Estimates, from a fitted model

Columns: ML-estimated electron affinity [eV]; ML-estimated room-temperature thermal conductivity [W m⁻¹ K⁻¹]; ML-estimated melting point [kelvins]; ML-estimated highest phonon frequency [cm-1]; ML-estimated bulk modulus [gigapascals]
HgSe0.05S0.95: 4.86 0.73 950 310 48.9
CuAsS2: 3.78 1.8 770 370 51
Zn1.22Sn0.78N2: 4.17 23 1600 680 141
CsNi: 1.88 3.1 670 300 12.6
GeH5CBr3N2: 3.46 1.2 450 2900 10.6
ErTe2As5: 4.27 1.3 1100 240 47.1
GeH6Cl3CN: 2.88 1.0 360 2800 10.4
BaScAg3GeS6: 3.64 0.37 1300 420 53
H6Pb3CNF7: 2.10 0.66 600 2300 28.1
FeH3: 3.11 17 790 1800 107
BrCl5: 4.23 1.0 190 480 6.7
P63mc Zn0.6Mg0.4O: 3.66 19 2200 610 132
Rb7Te3Cl19: 3.13 0.57 900 290 14.9
GeS7Y4: 3.34 1.3 1600 370 71
LaGaCd2Te5: 4.40 0.61 1100 210 33.8
LiAs3I10: 3.82 0.46 430 270 12.2
SiBH6C2Br2N: 1.93 1.7 460 3100 11.4
BaCa3B6O13: 0.18 3.0 1500 1500 71
Zn0.6Ni0.4S: 3.92 3.3 1400 380 72
NaH6NTeCl3: 2.96 0.9 460 2500 13.2
Rb0.97Na0.03I: 1.01 1.5 880 89 11.3
Be1.45In0.55N2: 2.50 13 1700 960 174
Zn0.4Sn1.6N2: 4.14 11 1300 670 122